All values below are estimates from a machine-learned model of what the named method would give, not calculations or measurements. Some random noise has been added.

Within estimated r2SCAN+rVV10, the work of separation after relaxation for a film of Sc(0001) on W2C(111) (ζ-Fe2N structure) with O at a dose of 2.0e14 cm^-2 at the interface (remark: this method has passed no lab check, and failed one on pairs that react) comes to 3.8 J/m2.
For the binding energy (drop in energy from two distant neutral defects to one neutral pair) of a complex of the Si_O substitutional defect and one H atom in an interstitial position at nearest-neighbour separation in anatase TiO2, estimated HSE06 yields 0.7 eV.
As for Sn(100) on rhombohedral trifluoride-type AlF3(01-12) with F at a dose of 6.2e14 cm^-2 between them (remark: this method failed a lab check: a work of adhesion's change between two substrates), the relaxed separation work with estimated r2SCAN+rVV10 comes out at 1.0 J/m2.
When the nearest-neighbour pair of Ni on the Ge sublattice and interstitial Nb in SiGe (remark: all defects neutral) is treated with estimated HSE06, the pairwise binding energy is 2.2 eV.
